## Ir(001)/SrF₂(110)
ML-r2SCAN+rVV10 with HSE06 band edges results
Schottky barrier Φn: 4.50 eV

## Na(110)/PbO(001)
ML-r2SCAN+rVV10 with HSE06 band edges results
Schottky barrier Φn: 0.15 eV

## Rh(111)/baddeleyite-structured ZrO₂(001)
ML-r2SCAN+rVV10 with HSE06 band edges results
Schottky barrier Φn: 1.75 eV

## Cr(110)/LiAlO₂(100)
ML-r2SCAN+rVV10 with HSE06 band edges results
Schottky barrier Φn: 2.15 eV

## Nb(110)/WO₃(−101)
ML-r2SCAN+rVV10 with HSE06 band edges results
Schottky barrier Φn: -0.11 eV

## Sn(100)/diamond-structured C(110)
ML-r2SCAN+rVV10 with HSE06 band edges results
Schottky barrier Φn: 4.15 eV

## Hf(0001)/LaAlO₃(10−14)
ML-r2SCAN+rVV10 with HSE06 band edges results
Schottky barrier Φn: 0.92 eV

## Ga(010) on TiO2-ended BaTiO3(001) (cubic perovskite structure)
ML-r2SCAN+rVV10 with HSE06 band edges results
Schottky barrier Φn: -0.02 eV

## Pt(111) on LiTaO3(11−20) (lithium niobate structure)
ML-r2SCAN+rVV10 with HSE06 band edges results
Schottky barrier Φn: 2.08 eV

## Fe(110)/YTaO₄(−111)
ML-r2SCAN+rVV10 with HSE06 band edges results
Schottky barrier Φn: 1.67 eV

## TiN(001)/SrO(001)
ML-r2SCAN+rVV10 with HSE06 band edges results
Schottky barrier Φn: 1.39 eV

## Pt₃Sn(111)/YAlO₃(100)
ML-r2SCAN+rVV10 with HSE06 band edges results
Schottky barrier Φn: 3.87 eV

## Ca(111)/α-cristobalite-structured SiO₂(001)
ML-r2SCAN+rVV10 with HSE06 band edges results
Schottky barrier Φn: 2.21 eV

## Cu(111) on Li3PO4(010) (lithiophosphate structure)
ML-r2SCAN+rVV10 with HSE06 band edges results
Schottky barrier Φn: 4.43 eV

## Fe(110)/diamond-structured C(111)
ML-r2SCAN+rVV10 with HSE06 band edges results
Schottky barrier Φn: 3.90 eV

## Cd(0001)/Zr-terminated CaZrO₃(010)
ML-r2SCAN+rVV10 with HSE06 band edges results
Schottky barrier Φn: 2.02 eV

## Sn(100) on BN(110) (zinc blende structure)
ML-r2SCAN+rVV10 with HSE06 band edges results
Schottky barrier Φn: 2.29 eV

## Zr(0001)/LiYF₄(101)
ML-r2SCAN+rVV10 with HSE06 band edges results
Schottky barrier Φn: 3.09 eV

## Re(0001)/polar orthorhombic hafnia-structured HfO₂(100)
ML-r2SCAN+rVV10 with HSE06 band edges results
Schottky barrier Φn: 2.09 eV

## Cu(001) on YTaO4(010) (M′-fergusonite structure)
ML-r2SCAN+rVV10 with HSE06 band edges results
Schottky barrier Φn: 1.03 eV

## Mo(110) on SnO2(100) (rutile structure)
ML-r2SCAN+rVV10 with HSE06 band edges results
Schottky barrier Φn: -0.50 eV

## AgMg(110)/BeAl₂O₄(100)
ML-r2SCAN+rVV10 with HSE06 band edges results
Schottky barrier Φn: 4.19 eV

## Be(0001)/HfGeO₄(112)
ML-r2SCAN+rVV10 with HSE06 band edges results
Schottky barrier Φn: 2.25 eV

## Au(001)/LiNbO₃(11−20)
ML-r2SCAN+rVV10 with HSE06 band edges results
Schottky barrier Φn: 1.15 eV

## Pd(111) on MgF2(110) (rutile structure)
ML-r2SCAN+rVV10 with HSE06 band edges results
Schottky barrier Φn: 3.52 eV

## NiAl(110)/ScPO₄(100)
ML-r2SCAN+rVV10 with HSE06 band edges results
Schottky barrier Φn: 1.98 eV

## Cu(111)/BAs(110)
ML-r2SCAN+rVV10 with HSE06 band edges results
Schottky barrier Φn: 1.46 eV

## Ni(001)/InTaO₄(010)
ML-r2SCAN+rVV10 with HSE06 band edges results
Schottky barrier Φn: 1.78 eV

## Au(111) on BiOCl(001) (matlockite structure)
ML-r2SCAN+rVV10 with HSE06 band edges results
Schottky barrier Φn: 0.37 eV

## Ir(111)/LiTaO₃(11−20)
ML-r2SCAN+rVV10 with HSE06 band edges results
Schottky barrier Φn: 1.97 eV

## Ga(010) on LiGaO2(100) (β-NaFeO2 structure)
ML-r2SCAN+rVV10 with HSE06 band edges results
Schottky barrier Φn: 1.47 eV

## Zn(0001)/diamond-structured C(111)
ML-r2SCAN+rVV10 with HSE06 band edges results
Schottky barrier Φn: 3.74 eV